Predictions of a model fitted to DFT for real and hypothetical materials (not calculations):

ML-r2SCAN+rVV10 gives MgSe(100) [Fm-3m]/LaCuO₂(01-12) [R-3m] a potential step due to the interface dipole of 1.07 eV.

ML-r2SCAN+rVV10 with HSE06 band edges gives Fm-3m HfC(100) on P42/mnm GeO2(100) (remark: this method failed a lab check) a hole Schottky barrier of 3.73 eV.

ML-r2SCAN+rVV10 predicts that Al₂Te₂Se [Imm2] has a highest zone-center longitudinal optical phonon frequency of 412 cm⁻¹.

ML-r2SCAN+rVV10 predicts that Al₄AuAg₃Sr₂ [P-4m2] has a cohesive energy with SOC of 3.56 eV atom⁻¹.